# Predictions of a model fitted to DFT for known or invented materials

an ML model of a dielectric-dependent hybrid + SOC run on BaTi0.5Ge0.5O3/PbHfO3 heterojunction, pseudomorphic on BaTiO3(001) (remark: this method failed a lab check) finished: conduction band step from BaTi0.5Ge0.5O3 to PbHfO3 = -0.5 eV